## silicon diphosphide(041) slab (space group Pbam)
ML-r²SCAN results
IP: 5.77 eV

## ScSbO$_4$(011) slab (space group P2$_1$/c)
ML-r²SCAN results
IP: 7.83 eV